# Surrogate-model predictions for possibly hypothetical materials

ML-r2SCAN+rVV10 run on Al2O3(01−12) (corundum type) covered by Ga(010) (remark: this method failed a lab check) finished: W_ad (capped at 2γ_metal) = 0.89 J/m2
ML-r2SCAN+rVV10 run on tugarinovite-structured MoO2(010) covered by K(110) (remark: this method failed a lab check) finished: W_ad (capped at 2γ_metal) = 0.309 J/m2
ML-r2SCAN+rVV10 run on β-YF3-structured YF3(111) covered by CuPd(110) (remark: this method failed a lab check) finished: W_ad (capped at 2γ_metal) = 0.64 J/m2
ML-r2SCAN+rVV10 run on lithium niobate-structured LiNbO3(11−20) covered by Ag(111) (remark: this method failed a lab check) finished: W_ad (capped at 2γ_metal) = 0.61 J/m2
ML-r2SCAN+rVV10 run on scheelite-structured SrMoO4(001) covered by Co(0001) (remark: this method failed a lab check) finished: W_ad (capped at 2γ_metal) = 0.88 J/m2
ML-r2SCAN+rVV10 run on La(001) on Pd2Si(0001) (Fe2P structure) (remark: this method failed a lab check) finished: W_ad (capped at 2γ_metal) = 1.74 J/m2
ML-r2SCAN+rVV10 run on Zn(0001) on CdF2(110) (fluorite structure) (remark: this method failed a lab check) finished: W_ad (capped at 2γ_metal) = 0.81 J/m2
ML-r2SCAN+rVV10 run on anti-rutile-structured Ti2N(111) covered by Cu3Au(111) (remark: this method failed a lab check) finished: W_ad (capped at 2γ_metal) = 2.72 J/m2
ML-r2SCAN+rVV10 run on Nb-terminated 211 MAX-structured Nb2AlC(0001) covered by Al(111) (remark: this method failed a lab check) finished: W_ad (capped at 2γ_metal) = 2.02 J/m2
ML-r2SCAN+rVV10 run on orthorhombic perovskite-structured CaSnO3(001) covered by Mo(110) (remark: this method failed a lab check) finished: W_ad (capped at 2γ_metal) = 3.03 J/m2
ML-r2SCAN+rVV10 run on Ir(001) on W2C(111) (ζ-Fe2N structure) (remark: this method failed a lab check) finished: W_ad (capped at 2γ_metal) = 4.85 J/m2
ML-r2SCAN+rVV10 run on A-type sesquioxide-structured La2O3(0001) covered by Au(111) (remark: this method failed a lab check) finished: W_ad (capped at 2γ_metal) = 0.77 J/m2
ML-r2SCAN+rVV10 run on Sr-terminated orthorhombic perovskite-structured SrZrO3(101) covered by Al(111) (remark: this method failed a lab check) finished: W_ad (capped at 2γ_metal) = 1.02 J/m2
ML-r2SCAN+rVV10 run on Pb(001) on LaGaO3(010) (orthorhombic perovskite structure) (remark: this method failed a lab check) finished: W_ad (capped at 2γ_metal) = 0.96 J/m2
ML-r2SCAN+rVV10 run on TiSi2(010) (C49 type) covered by Cu(001) (remark: this method failed a lab check) finished: W_ad (capped at 2γ_metal) = 3.12 J/m2
ML-r2SCAN+rVV10 run on bismite-structured Bi2O3(−101) covered by NiAl(110) (remark: this method failed a lab check) finished: W_ad (capped at 2γ_metal) = 0.97 J/m2
ML-r2SCAN+rVV10 run on Cr(110) on BiOCl(001) (matlockite structure) (remark: this method failed a lab check) finished: W_ad (capped at 2γ_metal) = 0.80 J/m2
ML-r2SCAN+rVV10 run on Zr-terminated aluminium diboride-structured ZrB2(0001) covered by Ir(111) (remark: this method failed a lab check) finished: W_ad (capped at 2γ_metal) = 6.0 J/m2
ML-r2SCAN+rVV10 run on Na(110) on Ta2O5(110) (B-type pentoxide structure) (remark: this method failed a lab check) finished: W_ad (capped at 2γ_metal) = 0.53 J/m2
ML-r2SCAN+rVV10 run on matlockite-structured LaOCl(001) covered by Cu(001) (remark: this method failed a lab check) finished: W_ad (capped at 2γ_metal) = 0.490 J/m2
ML-r2SCAN+rVV10 run on rock salt-structured MgO(001) covered by Ni(001) (remark: this method failed a lab check) finished: W_ad (capped at 2γ_metal) = 1.06 J/m2
ML-r2SCAN+rVV10 run on K(110) on Ti2N(110) (anti-rutile structure) (remark: this method failed a lab check) finished: W_ad (capped at 2γ_metal) = 0.262 J/m2
ML-r2SCAN+rVV10 run on W(110) on B-ended MoB2(0001) (rhombohedral MoB2 structure) (remark: this method failed a lab check) finished: W_ad (capped at 2γ_metal) = 5.3 J/m2
ML-r2SCAN+rVV10 run on α-MoB-structured MoB(110) covered by Zn(0001) (remark: this method failed a lab check) finished: W_ad (capped at 2γ_metal) = 1.13 J/m2